Machine-learning estimates, not calculations

hexagonal chromium aluminum carbide (10-10) with a tetragonal SrGa4(103) overlayer by estimated r²SCAN+rVV10 → work of separation 1.66 J/m2
trigonal magnesium antimonide (10-11) with a tetragonal CuAu(001) overlayer by estimated r²SCAN+rVV10 (remark: this method failed a lab check: work of separation) → work of separation 1.95 J/m2
Cmcm TiSi2(021) on P63/mmc SrAgP(0001) by estimated r²SCAN+rVV10 (remark: this method failed a lab check: work of separation) → work of separation 1.69 J/m2
quartz-type aluminum arsenate (10-12) with a t-ZrO2(100) overlayer by estimated r²SCAN+rVV10 → work of separation 1.59 J/m2